Rough figures, taken from calculations and perturbed at random.

The approximate HSE06 data give the binding energy (positive if they attract) (between neutral defects) for the carbon–silicon complex (C_O–Si_In) in bixbyite In₂O₃ (Ia3̄) (remark: C_O–Si_In(+3) has rearranged away from the named sites) as 1.34 eV.
Property: lowest energy found relative to the nearest pair (charge +2, 4.14 Å apart); system: the chlorine–rhenium complex (Cl_Se–Re_W) in 2H-WSe₂; approximate r2SCAN value: -0.58 eV.
The migration barrier (in all three dimensions) for tin hopping between interstitial positions in corundum Al₂O₃ (R3̄c, q = +4) (remark: 1 of the search's elastic bands or relaxations gave no result, which could hide a lower path; In r2SCAN a form with the displaced host atom further from the guest, or the host further rearranged, lies up to 0.4 eV below the lowest compact form), according to approximate HSE06, is about 4.2 eV.
At the approximate HSE06 level, the binding energy (positive if they attract) (C_P(-1) + Cd_In(-1) + h⁺ → C_P–Cd_In(-1)) for the carbon–cadmium complex (C_P–Cd_In) in InP (remark: C_P–Cd_In can rearrange into a lower defect) is about -0.08 eV.
According to approximate r2SCAN (VASP, relaxed), the segregation energy from the bulk for the Al impurity occupying Si site 1 in the amorphous Ti₀.₅₀Si₀.₅₀ contact film on Si (sample 6, neighbouring atoms: 2 Ti and 4 Si) equals about -1.2 eV.
With approximate HSE06, the binding energy (positive if they attract) (between neutral defects) for the aluminum–vacancy complex (Al_Zr–Vac_O) in monoclinic ZrO₂ (P2₁/c) is 4.34 eV.
For a system consisting of vanadium hopping between interstitial positions in ordered crystalline InGaZnO₄ (P2/m, q = +2, unpaired electrons: 3) (remark: In r2SCAN a form with the displaced host atom further from the guest, or the host further rearranged, lies up to 0.3 eV below the lowest compact form; At the lowest form or the saddle a carrier is only weakly bound, and spreads over much of the supercell), the approximate r2SCAN migration barrier (along [0 1 0]) is about 1.10 eV.
This section concerns a ZrSSe/WS₂ van der Waals heterostructure (remark: this method failed a lab check: barrier for holes), whose hole barrier from the lower sheet into the upper in approximate r2SCAN+rVV10 with HSE06 band edges is about 0.3 eV.
In approximate HSE06, the binding energy (positive if they attract) (between neutral defects) associated with the phosphorus–hydrogen complex (P_Si–Hᵢ) in zircon-type HfSiO₄ is 3.83 eV.
Approximate r2SCAN puts the upper bound on the migration barrier (in all three dimensions) for copper hopping between interstitial positions in rutile SnO₂ (P4₂/mnm, q = +1) at 1.32 eV.
Checked the approximate r2SCAN+rVV10 with HSE06 band edges conduction offset (film less substrate) for a tetragonal GeO₂ (101)/tetragonal SrMoO₄ (101) heterostructure and got -1.88 eV.
For rhombohedral Sb₂Te₃ (0001) covered by cubic CoSi₂ (111) (remark: this method failed a lab check: work of separation), the approximate r2SCAN+rVV10 work of separation is 0.99 J/m².
Within approximate HSE06, the segregation energy (from the interior of Si) for substitutional Bi on Ge or Si sites at the Si₀.₇₅Ge₀.₂₅/Si(110) interface (areal density 1.19 × 10¹⁴ cm⁻²) (remark: the alloy is an ordered stand-in) comes to about -0.04 eV.
For boron replacing silicon at site 2, surrounded by 2 Ti, 3 Ge and 2 Si, in an amorphous Ti₀.₅₀(Si,Ge)0.50 film contacting Si₀.₅Ge₀.₅ (sample 1), the approximate HSE06 with spin–orbit coupling shift of the electron barrier is 0.05 eV.
Q: What is the approximate dielectric-dependent hybrid with spin–orbit coupling hole barrier from the first layer into the second for the KNbO₃/PbTiO₃ interface, coherently strained to (001)-oriented KTaO₃? A: about -1.13 eV.
We consider substitutional Se on Ge or Si sites at the Si₀.₅Ge₀.₅/Si(110) interface (areal density 1.19 × 10¹⁴ cm⁻²) (remark: the alloy is an ordered stand-in), for which the approximate r2SCAN segregation energy (from the interior of Si) is -0.02 eV.
For a ZrNI/Bi₂Te₂Se van der Waals heterostructure (remark: this method failed a lab check: barrier for holes), the hole barrier from the lower sheet into the upper at the approximate r2SCAN+rVV10 with HSE06 band edges level of theory is -0.18 eV.
